Estimates from a network trained on simulations for possibly hypothetical materials (not calculations):

When V12O29 (C2/m) is calculated with ML-r2SCAN+U, the estimated band gap is 0.00 eV. We ran ML-r2SCAN+rVV10 on PtSe2 monolayer on an Al(111) electrode and found that its unrelaxed work of separation is 0.68 J/m². When a CuPd(110) coating on Ta2O5(110) is calculated with ML-r2SCAN+rVV10 (remark: this method failed a lab check), the work of separation is 1.19 J/m². When a Ni substitutional on Mg (Ni_Mg) in SrMgP3O2N5 (P2_1/c) (at the allowed chemical potentials that minimize its formation energy) is calculated with ML-r2SCAN with HSE06 band edges (remark: further charges may be stable), the formation energy with Fermi level in mid gap is 1.19 eV. When Bi2Se3 monolayer on a ZrSiSe electrode is calculated with ML-r2SCAN+rVV10 with HSE06 band edges (remark: this method failed a lab check), the electron barrier is -0.42 eV. We ran ML-HSE06+SOC on CdTe/Cd0.75Mg0.25Te on Hg0.625Zn0.375Te(001) (remark: this method failed a lab check) and found that its hole barrier from the first layer into the second is 0.17 eV. When mercury tetrafluoride (P2_1/c) is calculated with ML-PBEsol+U, the electronic permittivity is 3.96. We ran ML-r2SCAN on LaTi4C2 (Cmcm) and found that its bulk modulus is 126 GPa. When Ti3CrPb3WO13 (P-1) is calculated with ML-r2SCAN (remark: without LO-TO splitting), the highest zone-center phonon frequency is 837 cm-1. We ran ML-r2SCAN with HSE06 band edges on the interface between LaRh2 and 3C-SiC(001) (remark: this method failed a lab check) and found that its electron barrier is 0.70 eV. We ran ML-RPBE on a (10-10) slab of titanium cobalt antimonide (P-62m) and found that its adsorption energy of H by RPBE is -0.87 eV. We ran ML-r2SCAN on a (10-11) slab of AuIrO4 (R-3) and found that its surface energy is 0.88 J/m2. We ran ML-r2SCAN on zinc iodate (P2_1) and found that its electronic permittivity is 3.84. We ran ML-r2SCAN+rVV10 on the Re3Se4Cl bilayer (remark: this method failed a lab check) and found that its work of separation is 0.339 J/m². When the InxGa1−xN (x = 0.1875)/InN heterojunction on a (0001) Al0.6875Ga0.3125N substrate is calculated with ML-HSE06+SOC (remark: this method failed a lab check), the hole barrier from the first layer into the second is -0.61 eV. When Ag5AuIn2 (Pbam) is calculated with ML-HSE06, the estimated band gap is 0.00 eV.